Estimated by a model fitted to DFT

the CoO-terminated PtCoO₂(01−11)–iron(110) interface was studied in surrogate r²SCAN+rVV10 (remark: this method has passed no lab check, and failed one on pairs that react), where its work of separation equals 3.2 J/m².

Within surrogate r²SCAN+rVV10, zirconium disilicide (010) on a CaZnF₄(101) substrate (remark: this method failed a lab check: work of separation) is found to have a work of separation of 1.8 J/m².

SrBi₂O₄(100) on a thorium(IV) phosphide (110) substrate was studied in surrogate r²SCAN+rVV10, where its work of separation equals 0.8 J/m².

the yttrium hexaboride (111)–aluminum(001) interface was studied in surrogate r²SCAN+rVV10 (remark: this method has passed no lab check, and failed one on pairs that react), where its work of separation equals 1.6 J/m².

hafnium disilicide (021) on a V₂MoO₈(010) substrate was studied in surrogate r²SCAN+rVV10 (remark: this method failed a lab check: work of separation), where its work of separation equals 2.2 J/m².

Pm-3m YbIn(110) on Pnma Ni2Ge(100) was studied in surrogate r²SCAN+rVV10, where its work of separation equals 2.7 J/m².

Within surrogate r²SCAN+rVV10, strontium cyanamide (01-12) on a calcium metaniobate (100) substrate is found to have a work of separation of 0.9 J/m².

Within surrogate r²SCAN+rVV10, YPd₃(100) on a thallium fluoride (100) substrate (remark: this method failed a lab check: work of separation) is found to have a work of separation of 1.1 J/m².

Within surrogate r²SCAN+rVV10, zirconium disilicide (001) on a Sr₃As₄(010) substrate (remark: this method failed a lab check: work of separation) is found to have a work of separation of 1.2 J/m².

Within surrogate r²SCAN+rVV10, tungsten carbide (10-10) on an indium fluoride (11-20) substrate (remark: this method failed a lab check: work of separation) is found to have a work of separation of 0.7 J/m².

tantalum disulfide (0001) on a Sr₂Nb₅O₉(001) substrate was studied in surrogate r²SCAN+rVV10, where its work of separation equals 1.8 J/m².

cobalt(II) oxide (100) on a lanthanum yttrium oxide (100) substrate was studied in surrogate r²SCAN+rVV10, where its work of separation equals 1.1 J/m².